Values estimated by a neural network for materials that may not exist:

We ran ML-r2SCAN+U on a learned potential's paths on Ba migration by the interstitial mechanism in Ba2Ir6S13 in C2/m (charge: 2, path: the easiest) and found that its migration barrier Em is 1.57 eV.
When an InxGa1−xSb (x = 0.25)/HgxCd1−xTe (x = 0.1875) heterostructure on a (001) CdTe substrate is calculated with ML-HSE06 + SOC (remark: this method failed a lab check), the barrier height for holes going from In0.25Ga0.75Sb to Hg0.1875Cd0.8125Te is 0.65 eV.
We ran ML-r2SCAN+rVV10 on BaS2O6·6H2O in P-1 (remark: without LO-TO splitting) and found that its highest-frequency Γ mode without LO–TO splitting is 3722 cm-1.
We ran ML-r2SCAN+rVV10 on the single-layer WSi2N4/NiSi2(111) interface and found that its unrelaxed separation energy per unit area is 0.32 J m-2.
When a (001)-oriented Y3S4 surface in Pmmm is calculated with ML-r2SCAN+rVV10, the work function Φ is 3.58 eV.
We ran ML-r2SCAN+rVV10 on the (10-2) surface of Rb2CaSc2Sn2Sb2Se10 in Pc and found that its E_surf is 0.41 J m-2.
We ran ML-r2SCAN with HSE06 band edges on a F-for-O substitution in MgSeO4 (magnesium selenate) in Pnma (remark: further charges may be stable) and found that its (0/+) charge transition level above the VBM is 2.64 eV.
We ran ML-r2SCAN meta-GGA on the (10-1) surface of In2Se in C2/m and found that its work function Φ is 3.96 eV.